Calculated results with some random noise added

At the approximate HSE06 level, interstitial H paired with substitutional Ge on the Si site at nearest-neighbour distance in beta-Si3N4 shows a binding energy (positive if they attract) (Ge_Si(0) + H_i(+1) → Ge_Si–H_i(+1)) of -0.17 eV.
According to approximate HSE06, the nearest-neighbour configuration of C occupying one As site and the As monovacancy in zinc-blende GaAs (remark: v_As can rearrange into a lower defect) has a binding energy (positive if they attract) (C_As(-1) + v_As(+1) → C_As–v_As(0)) of 0.9 eV.
According to approximate HSE06, the nearest-neighbour pair of substitutional Si on the In site and Sn occupying one In site in zinc-blende InP (F-43m) has a Fermi-level-dependent binding energy at the conduction band's bottom of -0.45 eV.
At the approximate HSE06 level, the first-neighbour pair formed by B on the C sublattice and an extra H atom between lattice sites in beta-SiC shows a binding energy for all-neutral constituents of 3.43 eV.
According to approximate HSE06, a germanium atom occupying a gallium site paired with a gallium vacancy in β-Ga2O3 (remark: v_Ga can rearrange into a lower defect) has a binding energy for all-neutral constituents of 3.29 eV.
At the approximate HSE06 level, the nearest-neighbour pair of the W-on-Hf substitution and an empty O lattice site in Hf0.5Zr0.5O2 in hafnia's polar orthorhombic form, with Hf and Zr in alternate (001) planes shows a binding energy associated with W_Hf(+2) + v_O(+2) → W_Hf–v_O(+4) of -0.12 eV.
According to approximate HSE06, the S_O-S_O complex in α-quartz SiO2 has a pair binding energy (S_O(+1) + S_O(+1) → S_O–S_O(+2)) of 0.95 eV.
According to approximate HSE06, a nearest-neighbor pair of Hf substituting for Zr and Cl in place of one O atom in monoclinic ZrO2 (P21/c) has a fixed-charge binding energy for Cl_O(+1) + Hf_Zr(0) → Cl_O–Hf_Zr(+1) of 0.03 eV.